Surrogate-model predictions

I4/mcm Cr5B3(112) on P63/mmc Ti2GaN(0001) was studied in surrogate r2SCAN+rVV10, where its work of separation equals 5.4 J/m². Within surrogate r2SCAN+rVV10, a LaMg(110)/SiO₂(100) [P4₁2₁2] junction (remark: this method failed a lab check: work of separation) is found to have a work of separation of 3.09 J/m². Pm-3m TmIn3(100) on Pnma TiSi(210) was studied in surrogate r2SCAN+rVV10, where its work of separation equals 2.03 J/m². a SrZn₂As₂(0001)/Er₂O₂Se(0001) junction was studied in surrogate r2SCAN+rVV10, where its work of separation equals 0.83 J/m². Within surrogate r2SCAN+rVV10, a ZrCoBi(110)/GeS(100) junction is found to have a work of separation of 1.18 J/m². a SrSn(010)/MoSe₂(0001) junction was studied in surrogate r2SCAN+rVV10 (remark: this method failed a lab check: work of separation), where its work of separation equals 0.72 J/m². Within surrogate r2SCAN+rVV10, a Cu₆Sn₅(001)/Cu₃Au(100) junction is found to have a work of separation of 2.61 J/m². Within surrogate r2SCAN+rVV10, a TiSi₂(111) [Fddd]/ThO₂(110) junction (remark: this method failed a lab check: work of separation) is found to have a work of separation of 0.98 J/m².